Surrogate-model predictions

When Ag replacing a Si atom paired with Ge at a C site in 4H-SiC (space group P63mc) is calculated with estimated HSE06 (remark: shallow levels aren't counted), the E(-2/-3) − E_VBM is 2.77 eV.
We ran ML-estimated HSE06 on a complex of Ti substituting for Zr and an extra, interstitial Cr atom in monoclinic ZrO2 (space group P21/c) (remark: shallow levels aren't counted) and found that its ε(-1/-2) − E_V is 4.94 eV.